Calculated results with some random noise added

crystal, case, theory, remark, thermodynamic charge transition level (0/-1) from the valence band [eV]
monoclinic HfO2, Zr on Hf's site next to a vacancy of Hf, approximate HSE06, the host may rearrange around Zr_Hf–v_Hf(0); the host may rearrange around Zr_Hf–v_Hf(-1), 2.22